Estimates, from a fitted model

Key facts about Cu₂.₈Ag₀.₂BiSe₄
• ML-estimated Debye temperature Θ_D: 212 K
Key facts about Gd5ZrB2 [I4/mcm]
• ML-estimated Debye temperature Θ_D: 207 K
Key facts about Nd0.85Fe1.6Zn2.4Sb12
• ML-estimated Debye temperature Θ_D: 251 K
Key facts about Ba0.42Ni4Sb11.06Sn0.94
• ML-estimated Debye temperature Θ_D: 256 K
Key facts about Ir0.8554Br0.0546Se2
• ML-estimated Debye temperature Θ_D: 291 K